Estimates from a network trained on simulations for possibly hypothetical materials (not calculations)

ML-DFT-r2SCAN run on Sr3CaZn2C6O18 [P-1] finished: ion-clamped dielectric constant (r²SCAN) = 2.82
ML-DFT-r2SCAN run on Ba₄Hf₃GeS₁₂ [No. 38] finished: ε_inf = 6.26
ML-DFT-r2SCAN run on YCuOBr2 [Cmme] finished: ion-clamped dielectric constant (r²SCAN) = 4.33
ML-DFT-r2SCAN run on Nd₂NiGeO₆ [No. 2] finished: ion-clamped dielectric constant (r²SCAN) = 4.76
ML-DFT-HSE06 run on PrCd3P3 [P63/mmc] finished: ε_inf = 11.1
ML-r2SCAN and r2SCAN+rVV10 run on Mg₇Ga₃Sb₃S₇ [No. 25] finished: ε_inf = 6.38
ML-DFT-r2SCAN run on NaTe₂O₆ [No. 12] finished: ion-clamped dielectric constant (r²SCAN) = 4.08
ML-DFT-r2SCAN run on Fe₂In₂S₅ [No. 13] finished: ion-clamped dielectric constant (r²SCAN) = 8.1
ML-DFT-r2SCAN run on LaCuZnAs2 [P3m1] finished: ε_inf = 17.9
ML-DFT-HSE06 run on Cs₂PbTa₂O₇ [No. 44] finished: ε_inf = 4.06
ML-DFT-r2SCAN run on La₂HfO₅ [No. 62] finished: ion-clamped dielectric constant (r²SCAN) = 4.11
ML-DFT-HSE06 run on ZnVO₃F [No. 11] finished: ε_inf = 4.17
ML-DFT-r2SCAN run on Zn₄TeS₃ [No. 160] finished: ε_inf = 6.19
ML-DFT-HSE06 run on Ag₃Cr(VO₄)₂ [No. 12] finished: ε_inf = 4.93
ML-DFT-r2SCAN run on Be₄GeTe₅ [No. 186] finished: ε_inf = 9.2
ML-DFT-r2SCAN run on La3Ga2Bi3S12 [Cmc21] finished: ε_inf = 8.2
ML-DFT-HSE06 run on Tl2SiF6 [P63mc] finished: ε_inf = 2.62
ML-HSE06, on the structure from r2SCANh run on Dy₂CuGa₂O₇ [No. 58] finished: ε∞ (HSE06) = 3.75
ML-DFT-HSE06 run on MgV2O6 [C2/m] finished: ε_inf = 4.16
ML-DFT-HSE06 run on La3AlO6 [Cmc21] finished: ε_inf = 3.64
ML-DFT-HSE06 run on SrBe(PO4)F [P4/m] finished: ε_inf = 2.54
ML-DFT-r2SCAN run on LuAlF₆ [No. 148] finished: ε_inf = 2.01
ML-DFT-r2SCAN run on KAl₅PRhSe₉ [No. 12] finished: ion-clamped dielectric constant (r²SCAN) = 6.04
ML-DFT-r2SCAN run on K₂Ca₂Th₂GeSe₈ [No. 2] finished: ion-clamped dielectric constant (r²SCAN) = 5.81